Task: estimate the ML-r²SCAN+rVV10 result for Ca2ZrSe4 [Pbam].
Answer: crystallographic density Dx 4.48 g/cc

Task: estimate the ML-r²SCAN+U+rVV10 result for triclinic K2GaMgCl6 [P-1, No. 2].
Answer: crystallographic density Dx 2.48 g/cc

Q: What does ML-r²SCAN give for monoclinic BaLa2ScGe20 [C2/c, No. 15]?
A: The crystallographic density Dx is 5.80 g/cc.

Task: estimate the ML-vdW-DF-cx result for tetragonal WReGa [P4/nmm, No. 129].
Answer: crystallographic density Dx 16.6 g/cc

Task: estimate the ML-r²SCANh result for rhombohedral Ba3Sm4O9 [R3, No. 146].
Answer: crystallographic density Dx 6.65 g/cc

Q: What does ML-r²SCAN give for triclinic K2Hf6O13 [P1, No. 1]?
A: The crystallographic density Dx is 8.06 g/cc.

Q: What does ML-r²SCAN give for tetragonal Ti6Mn2AlMo2Pd9 [P4/mmm, No. 123]?
A: The crystallographic density Dx is 8.68 g/cc.

Q: What does ML-r²SCAN give for tetragonal RbAlZn3Sn3Au2 [I4mm, No. 107]?
A: The crystallographic density Dx is 7.50 g/cc.